Neural-network predictions for real and hypothetical materials (not calculations)

[ML-r2SCAN] Ga2O3 (space group R-3c), La_Ga (remark: further charges may be stable): (0/1−) defect level above the top of the valence band = 5.05 eV
[ML-HSE06] AsLaOZn (space group P4/nmm), As_O (remark: further charges may be stable): (0/1−) defect level above the top of the valence band = 1.09 eV
[ML-r2SCAN with HSE06 band edges] AgGaSe4Zn2 (space group I-42m), N_Se (remark: further charges may be stable): (0/1−) defect level above the top of the valence band = 0.15 eV
[ML-r2SCAN+rVV10 with HSE06 band edges] SbScSe3 (space group R3m), Pd_Sb (remark: further charges may be stable): (0/1−) defect level above the top of the valence band = 0.01 eV
[ML-r2SCAN+rVV10 with HSE06 band edges] BiS3Y (space group P2_1/m), Sn_Bi (remark: further charges may be stable): (0/1−) defect level above the top of the valence band = 1.11 eV
[ML-DD-RSH-CAM] GeBN2Cl (space group Pca21), O on Cl's site (remark: further charges may be stable): (0/1−) defect level above the top of the valence band = 3.19 eV
[ML-r2SCAN with HSE06 band edges] As2IrRhTi2 (space group Pm), Vac_Rh (remark: further charges may be stable): (0/1−) defect level above the top of the valence band = 1.08 eV
[ML-r2SCAN with HSE06 band edges] Ge2O7Sr3 (space group I4/mmm), As_Ge (remark: further charges may be stable): (0/1−) defect level above the top of the valence band = 3.26 eV
[ML-r2SCAN with HSE06 band edges] C2F6O (space group C2), Vac_C (remark: further charges may be stable): (0/1−) defect level above the top of the valence band = 4.67 eV
[ML-DD-RSH-CAM] BaGa2Ge2O8 (space group P2_1/c), Cl_O (remark: further charges may be stable): (0/1−) defect level above the top of the valence band = 6.29 eV
[ML-HSE06] B4Ba2Se13 (space group P2_1/c), N_Se (remark: further charges may be stable): (0/1−) defect level above the top of the valence band = 0.80 eV
[ML-r2SCAN with HSE06 band edges] Al4C2SSe (space group I-4), As_Se (remark: further charges may be stable): (0/1−) defect level above the top of the valence band = 0.86 eV